According to ML-r²SCAN, Zr4Sn3GeO16 (Cmmm) has an isotopically pure average lattice thermal conductivity at 300 K (r2SCAN, BTE) of 15 W/(m·K).